{"compound": "silicon tin zinc oxide glass (Si₀.₄₆Sn₀.₄₃Zn₀.₁₁O₁.₈₉)", "method": "ML-r2SCAN with HSE06's shift", "remark": "a learned potential made the glass; this method failed a lab check", "predicted Tauc-plot optical bandgap [eV]": 3.47}
{"compound": "WSn/SiO₂ gate stack", "method": "ML-r²SCAN", "remark": "a learned potential made the glass", "unrelaxed work of separation [J m⁻²]": 0.08}
{"compound": "scandium magnesium silicon tantalum oxide glass (Sc₀.₄₂Mg₀.₃₆Si₀.₁₂Ta₀.₁O₁.₄₈)", "method": "an ML model of a learned potential", "ρ_mass [g cm⁻³]": 4.08}
{"compound": "BaMo₄O₈(PO₄)₂", "space_group": "I4̄2m", "system": "Hᵢ center", "method": "ML-r2SCAN with HSE06 band edges", "remark": "further charges may be stable", "acceptor ionization energy (0/-1) [eV]": 2.80}
{"compound": "Lu₂Sc₇Ga₅Cu₂₄", "space_group": "Pm3̄m", "system": "Va_Cu migration, path: the easiest", "method": "ML-r2SCAN on a learned potential's paths", "migration barrier E_m [eV]": 0.64}
{"compound": "LiGdPo2", "space_group": "R-3m", "system": "(0001) surface, from the bulk band edges", "method": "ML-HSE", "ionization potential [eV]": 4.06}
{"compound": "P-3m1 MgCl2(0001) on R-3 Al6WO12(0001)", "method": "ML-r2SCAN+rVV10", "remark": "this method failed a lab check", "work of separation [J m⁻²]": 0.23}
{"compound": "Ba₃AgCu₂O₉", "space_group": "P3̄m1", "method": "ML-r²SCAN", "Drude plasma frequency [eV]": 2.26}
{"compound": "SrCa₄P₈", "space_group": "C2/m", "system": "C_P center", "method": "ML-r2SCAN with HSE06 band edges", "remark": "further charges may be stable", "acceptor ionization energy (0/-1) [eV]": 0.70}
{"compound": "scheelite-type CaSeO₄", "method": "ML-r²SCAN", "static dielectric constant": 9.5}
{"compound": "CaY₂O₄", "space_group": "Cmcm", "method": "ML-HSE", "ion-clamped dielectric constant": 3.66}
{"compound": "RbCuCoO₂", "space_group": "P2₁", "method": "ML-PBEsol+U", "ion-clamped dielectric constant": 4.53}
{"compound": "amorphous SiO₂/HfO₂ gate stack with 50% Ag–50% La oxide dipole layer", "method": "ML-r²SCAN", "remark": "a learned potential made the glass; this method failed a lab check; the HfO2 is largely crystalline", "change in threshold voltage [V]": -0.872}
{"compound": "Rb₂Sn₂O₃", "space_group": "P2₁/c", "system": "temperature: 300", "method": "ML-r2SCAN+rVV10", "mean κ_lat at 300 K with no phonon–isotope scattering (r2SCAN phonon BTE) [W/mK]": 1.04}
{"compound": "C₆H₅F", "space_group": "P4₃2₁2", "method": "ML-r2SCAN+rVV10", "formation enthalpy [eV per atom]": -0.18}
{"compound": "W₆Ti₆C", "space_group": "Fd3̄m", "method": "ML-r²SCAN", "Drude plasma frequency [eV]": 2.40}
{"compound": "Sc3NbC2O2", "space_group": "P4/mmm", "system": "(113) surface", "method": "ML-r²SCAN", "work function [eV]": 2.56}
{"compound": "crystalline Mg₃Mo/HfO₂ gate stack", "method": "ML-r²SCAN", "remark": "a learned potential made the glass", "unrelaxed work of separation [J m⁻²]": 2.35}
{"compound": "NaCaGa9Sb22P4", "space_group": "P-1", "method": "ML-r²SCAN", "predicted energy gap [eV]": 0.45}
{"compound": "In₃Pt₃Ge₄", "space_group": "Im3̄m", "system": "(211) slab", "method": "ML-r²SCAN", "work function [eV]": 4.33}
{"compound": "Dy₂SnSe₅", "space_group": "Pbam", "method": "ML-r²SCAN", "static dielectric constant": 21.7}
{"compound": "AgAlO₂", "space_group": "Ibam", "method": "ML-r²SCAN", "r2SCAN electronic dielectric constant": 4.76}
{"compound": "CsUO₃", "space_group": "Pm3̄m", "method": "ML-r2SCAN+U", "electron effective mass m* [m₀]": 2.10}
{"compound": "germanium tellurium tungsten magnesium oxide glass (Ge₀.₆₄Te₀.₂₆W₀.₀₇Mg₀.₀₃O₂.₀₄)", "method": "ML-r2SCAN+rVV10", "remark": "a learned potential made the glass", "Young's modulus [GPa]": 50.6}
{"compound": "Th₂N₂Se", "space_group": "P4̄2m", "method": "ML-r²SCAN", "formation enthalpy [eV per atom]": -2.16}
{"compound": "cubic CaO(100) on rhombohedral RbPrSe₂(0001)", "method": "ML-r2SCAN+rVV10 with HSE06 band edges", "remark": "4f levels left out", "valence-band offset (CaO minus RbPrSe₂) [eV]": -2.79}
{"compound": "BiAlSbO6", "space_group": "P-31c", "system": "Sb and Al on each other's sites, charge: 0", "method": "ML-r²SCAN", "antisite pair formation energy (nearby sites) [eV]": 0.70}
{"compound": "SrTiV₂O₈", "space_group": "C2/m", "method": "ML-HSE", "predicted energy gap [eV]": 3.90}
{"compound": "silicon phosphorus hafnium oxide glass (Si₀.₄₄P₀.₃₈Hf₀.₁₈O₂.₁₉)", "method": "ML-r2SCAN+rVV10", "remark": "a learned potential made the glass", "Young's modulus [GPa]": 64}
{"compound": "C₁₂H₁₇BO₄S", "space_group": "P1̄", "system": "H_B center", "method": "ML-HSE", "remark": "further charges may be stable", "acceptor ionization energy (0/-1) [eV]": 3.38}
{"compound": "Pnma Sb2S3(100) on I41/amd TiO2(112)", "method": "ML-r2SCAN+rVV10 with HSE06 band edges", "valence-band offset (Sb₂S₃ minus TiO₂) [eV]": 2.31}
{"compound": "CuTaTe2", "space_group": "P21/m", "system": "neutral Ta vacancy, Ta-rich", "method": "ML-r²SCAN", "ΔE_f [eV]": 1.19}